Properties predicted by machine learning for real and hypothetical materials (not simulated directly)

At the ML-r2SCAN meta-GGA level, IrV3O9 (P-1) shows a mean longitudinal optical phonon energy of 79.5 meV.

At the ML-r2SCAN meta-GGA level, cubic Au₃Sb₄Y₃ (#220) shows a mean longitudinal optical phonon energy of 14.9 meV.

According to ML-r²SCAN+rVV10 and r²SCAN, tetragonal AgDy₃Li₂Te₆ (#113) has a mean longitudinal optical phonon energy of 21.7 meV.

According to ML-r²SCAN+rVV10 and r²SCAN, monoclinic BeTe₂Zn (#8) has a mean longitudinal optical phonon energy of 34.6 meV.

According to ML-r2SCAN meta-GGA, monoclinic CrHfO₅ (#15) has a mean longitudinal optical phonon energy of 61.3 meV.

According to ML-r²SCAN+rVV10 and r²SCAN, rhombohedral CsSe₂TeTl (#166) has a mean longitudinal optical phonon energy of 13.3 meV.

According to ML-r²SCAN+rVV10 and r²SCAN, Zn3O2S (P21) has a mean longitudinal optical phonon energy of 56.7 meV.

At the ML-r²SCAN+rVV10 and r²SCAN level, hexagonal CaSe (#186) shows a mean longitudinal optical phonon energy of 35.0 meV.

According to ML-r²SCAN+rVV10 and r²SCAN, monoclinic Ba₂P₄Rb₄Sn (#9) has a mean longitudinal optical phonon energy of 23.0 meV.

At the ML-r2SCAN meta-GGA level, tetragonal Bi₂BrS₄Sc (#123) shows a mean longitudinal optical phonon energy of 28.1 meV.

At the ML-r2SCAN meta-GGA level, triclinic Ca₃Nb₂O₈ (#1) shows a mean longitudinal optical phonon energy of 66.2 meV.

At the ML-r2SCAN meta-GGA level, tetragonal CuLi₅O₂S (#123) shows a mean longitudinal optical phonon energy of 54.3 meV.